TaC(110) (rock salt type) with a La(001) overlayer by ML-r2SCAN+rVV10 (remark: this method failed a lab check) → interface separation energy 3.81 J m⁻²
barium platinum selenide Ba4PtSe3 [P1, No. 1] by ML-r2SCAN+rVV10 → bulk modulus 39.3 GPa
Si-terminated La2SiO5(010) (X1 oxyorthosilicate type) with a Ta(110) overlayer by ML-r2SCAN+rVV10 with HSE06 band edges → n-SBH 1.71 eV
MgSeAs2 [I-42d, No. 122], (110) facet by ML-r2SCAN+rVV10 → VBM depth below vacuum 5.36 eV
In3SeF7 [P3m1, No. 156], (11-20) facet by ML-r2SCAN+rVV10 → VBM depth below vacuum 7.46 eV
Sr3Ir gate electrode on a-HfO2 by ML-r²SCAN (remark: a learned potential made the glass; this method failed a lab check) → effective workfunction Φ_eff 3.24 eV
La3NbO7 [Cmcm], (010) surface by ML-r²SCAN → specific surface energy 0.97 J m⁻²
monolayer SnSe2 supported on Os(0001) by ML-r2SCAN+rVV10 with HSE06 band edges (remark: this method failed a lab check) → n-SBH 0.32 eV
Ti3Cu4 on Ge(111) by ML-r2SCAN with HSE06 band edges (remark: this method failed a lab check) → n-SBH 0.48 eV
rock-salt MgO(100)/monoclinic LaNbO4(110) heterojunction by ML-r2SCAN+rVV10 with HSE06 band edges → valence band discontinuity ΔEv (positive if higher in the film) 0.25 eV
glassy Si0.96Zr0.04O2 by ML-r2SCAN+rVV10 (remark: a learned potential made the glass) → per-atom formation energy -3.00 eV atom⁻¹
Cu2ZnGeSe2S2 [Pmn21, No. 31] by ML-HSE06 with spin-orbit coupling → estimated VBM–CBM gap 1.47 eV
Fm-3m Na2Te(111) on Pnma MgB4(100) by ML-r2SCAN+rVV10 (remark: this method failed a lab check) → work of separation per unit area 0.65 J m⁻²
Mn3VH7O2 [P-3m1, No. 164] by ML-HSE06 → estimated VBM–CBM gap 2.87 eV
chromium niobium indium carbide Cr2NbInC [P2/m, No. 10] by ML-r²SCAN → bulk modulus 126 GPa
Ti3GeC2 [P63/mmc], neutral Ge vacancy, Ge-rich by ML-r²SCAN → energy of formation 1.90 eV
orthorhombic Sr2Sn(100)/tetragonal ZnGa2S4(100) heterojunction by ML-r2SCAN+rVV10 with HSE06 band edges → valence band discontinuity ΔEv (positive if higher in the film) 2.71 eV
RuSeO [P213, No. 198], (110) facet, from the bulk band edges by ML-HSE06 → VBM depth below vacuum 5.85 eV
intermetallic Ba2MgNi3Cu4 [P1, No. 1] by ML-r2SCAN+rVV10 → ħω_p 2.72 eV
glassy CaO-Al2O3-La2O3 (30.3 mol% Al2O3 and 7.6 mol% La2O3, balance CaO) by ML-r2SCAN+rVV10 (remark: a learned potential made the glass) → Young's modulus 88 GPa
TiV6Sn [Amm2] by ML-r²SCAN → formation enthalpy -0.07 eV atom⁻¹
Ba2La5Y8Ge16 [Cmmm] by ML-r²SCAN → ħω_p 1.90 eV
Ba2Li2F7 [C2/m] by ML-r²SCAN → electron effective mass m* 12.5 m_0
TiFeCrAl2C2 [P21/m], (001) surface by ML-RPBE → CO adsorption energy (RPBE) -0.79 eV